These calculated values have been blurred a little, so none is exact.

If you need the Schottky barrier Φ_p for the crystalline IrW/amorphous ZrO2 interface, with 2 interfacial O atoms per nm² (remark: a learned potential made the glass; doubtful), approximate r2SCAN with HSE06 band edges gives 3.80 eV.
When VNi3(101) (I4/mmm) deposited on Cu2HgSiSe4(110) (Pmn21) (remark: this method failed a lab check: a barrier's change between two metals on one substrate) is treated with approximate r2SCAN+rVV10 with HSE06 band edges, the Schottky barrier Φ_p is 1.3 eV.
Within approximate r2SCAN+rVV10 with HSE06 band edges, the Schottky barrier Φ_p for HoRh(110) (Pm-3m) deposited on InBr(010) (Cmcm) (remark: this method failed a lab check: a barrier's change between two metals on one substrate; 4f levels left out) comes to about 0.99 eV.
For TaRh3/Si(111) (remark: this method failed its lab check), the approximate r2SCAN with HSE06 band edges Schottky barrier Φ_p is about 0.25 eV.
With exchange and correlation described by approximate r2SCAN with HSE06 band edges, the Schottky barrier Φ_p for Hf5Si3/Si(110), with interfacial S (remark: this method failed its lab check) is about 0.0 eV.
Q: What is the approximate r2SCAN with HSE06 band edges Schottky barrier Φ_p for Ru2Si/AlP(110) (remark: this method failed a lab check: a barrier's change between two contacts on one III–V crystal; this method failed a lab check: a barrier's change between two nitrides or other such compounds on Si or Ge)? A: 1.30 eV.
